Calculated results with some random noise added

Task: estimate the approximate r2SCAN result for interstitial Zn, q = +2 in Si3N4 [P63/m] (β-phase) (remark: The lowest form's or the saddle's largest moves, in the smaller cell and then in HSE06, add up to over 0.8 Å, so HSE06's value is less sure).
Answer: diffusion barrier (along [0 0 1]) 0.21 eV

Q: What does approximate r2SCAN give for La interstitial in the +3 charge state in bulk 2H-WS2 (remark: r2SCAN's barrier changed by -0.44 eV from the smaller supercell to the larger, so it may not be converged in the cell's size)?
A: The diffusion barrier (within the (0 0 1) plane) is 1.88 eV.

Task: estimate the approximate r2SCAN result for migration of interstitial P in HfO2 [P21/c] (monoclinic, charge +5).
Answer: migration barrier (within the (1 0 0) plane) 2.36 eV